Formula; Space group; System; Method; Result
tetragonal NaAlS2; #122; temperature: 300; ML-r2SCAN meta-GGA; average lattice thermal conductivity κL at 300 K without isotope scattering (Boltzmann transport equation, r2SCAN) 2.53 W/m-K
Li2As4O11; R-3c; -; ML-r2SCAN meta-GGA; average lattice thermal conductivity κL at 300 K without isotope scattering (Boltzmann transport equation, r2SCAN) 6.6 W/m-K
monoclinic Ga6Sn4Ge2O15; #13; temperature: 300 K; ML-r2SCAN+rVV10; phonon thermal conductivity of the isotopically pure crystal 3.7 W/m-K
Ca2In2SeS4; P-3m1; -; ML-r2SCAN+rVV10; average lattice thermal conductivity κL at 300 K without isotope scattering (Boltzmann transport equation, r2SCAN) 7.4 W/m-K
monoclinic MgNb2H12C15O8; #12; temperature: 300 K; ML-r2SCAN+rVV10; phonon thermal conductivity of the isotopically pure crystal 2.24 W/m-K
Ni2BeO3; Cmc21; temperature: 300; ML-r2SCAN meta-GGA; average lattice thermal conductivity κL at 300 K without isotope scattering (Boltzmann transport equation, r2SCAN) 19.1 W/m-K
tetragonal BaNiF4; #88; -; ML-r2SCAN meta-GGA; average lattice thermal conductivity κL at 300 K without isotope scattering (Boltzmann transport equation, r2SCAN) 1.35 W/m-K
trigonal Ga2SeTe2; #156; temperature: 300; ML-r2SCAN+rVV10; average lattice thermal conductivity κL at 300 K without isotope scattering (Boltzmann transport equation, r2SCAN) 4.8 W/m-K
Sr6S5Se; C2/m; at 300 K; ML-r2SCAN+rVV10; phonon thermal conductivity of the isotopically pure crystal 8.9 W/m-K
triclinic SrRhF6; #2; temperature: 300 K; ML-r2SCAN+U; phonon thermal conductivity of the isotopically pure crystal 1.72 W/m-K
orthorhombic SiSe; #36; -; ML-r2SCAN+rVV10; average lattice thermal conductivity κL at 300 K without isotope scattering (Boltzmann transport equation, r2SCAN) 11.1 W/m-K
monoclinic InF3; #8; temperature: 300 K; ML-r2SCAN meta-GGA; phonon thermal conductivity of the isotopically pure crystal 2.70 W/m-K
monoclinic Rb3Fe2GaO6; #4; temperature: 300 K; ML-r2SCAN meta-GGA; phonon thermal conductivity of the isotopically pure crystal 1.13 W/m-K
tetragonal KNaErTaO5; #129; temperature: 300 K; ML-r2SCAN meta-GGA; phonon thermal conductivity of the isotopically pure crystal 2.77 W/m-K
monoclinic Na16In4GeTe12; #4; temperature: 300; ML-r2SCAN meta-GGA; average lattice thermal conductivity κL at 300 K without isotope scattering (Boltzmann transport equation, r2SCAN) 0.37 W/m-K
Ba6GeO8; Fm-3m; -; ML-r2SCAN meta-GGA; average lattice thermal conductivity κL at 300 K without isotope scattering (Boltzmann transport equation, r2SCAN) 1.65 W/m-K
MgAl8CdSb6As6; P21; at 300 K; ML-r2SCAN+rVV10; phonon thermal conductivity of the isotopically pure crystal 8.9 W/m-K
triclinic B6TeO12; #2; -; ML-r2SCAN meta-GGA; average lattice thermal conductivity κL at 300 K without isotope scattering (Boltzmann transport equation, r2SCAN) 7.4 W/m-K
trigonal K7Na7Ta2Nb12O28; #147; temperature: 300; ML-r2SCAN meta-GGA; average lattice thermal conductivity κL at 300 K without isotope scattering (Boltzmann transport equation, r2SCAN) 10.1 W/m-K
GaSc4Sb5; I-4; temperature: 300; ML-r2SCAN+rVV10; average lattice thermal conductivity κL at 300 K without isotope scattering (Boltzmann transport equation, r2SCAN) 4.7 W/m-K
monoclinic K11La13N2S23; #6; temperature: 300 K; ML-r2SCAN meta-GGA; phonon thermal conductivity of the isotopically pure crystal 1.27 W/m-K
Cs2As2O5; I-43d; -; ML-r2SCAN meta-GGA; average lattice thermal conductivity κL at 300 K without isotope scattering (Boltzmann transport equation, r2SCAN) 0.62 W/m-K
orthorhombic Tb2TiO5; -; temperature: 300; ML-r2SCAN meta-GGA; average lattice thermal conductivity κL at 300 K without isotope scattering (Boltzmann transport equation, r2SCAN) 7.4 W/m-K
monoclinic CsRb(SH)2; #6; temperature: 300 K; ML-r2SCAN+rVV10; phonon thermal conductivity of the isotopically pure crystal 0.65 W/m-K
tetragonal Y3MoN5; #140; temperature: 300 K; ML-r2SCAN meta-GGA; phonon thermal conductivity of the isotopically pure crystal 4.1 W/m-K
Gd2O2(SO4); C2/c; at 300 K; ML-r2SCAN meta-GGA; phonon thermal conductivity of the isotopically pure crystal 3.4 W/m-K
tetragonal ZnBeSe2; #115; temperature: 300 K; ML-r2SCAN+rVV10; phonon thermal conductivity of the isotopically pure crystal 26.8 W/m-K
K2Ca2Te3S3O18; R3; at 300 K; ML-r2SCAN meta-GGA; phonon thermal conductivity of the isotopically pure crystal 0.74 W/m-K
orthorhombic Ag2CdGeTe4; #19; temperature: 300 K; ML-r2SCAN meta-GGA; phonon thermal conductivity of the isotopically pure crystal 0.62 W/m-K
orthorhombic Rb2Mg2Ti2Si4O15; #63; -; ML-r2SCAN meta-GGA; average lattice thermal conductivity κL at 300 K without isotope scattering (Boltzmann transport equation, r2SCAN) 3.3 W/m-K
orthorhombic Hg2SiSe4; #62; temperature: 300 K; ML-r2SCAN+rVV10; phonon thermal conductivity of the isotopically pure crystal 0.51 W/m-K
triclinic Pb2Sr3O8; #2; temperature: 300 K; ML-r2SCAN+U; phonon thermal conductivity of the isotopically pure crystal 2.12 W/m-K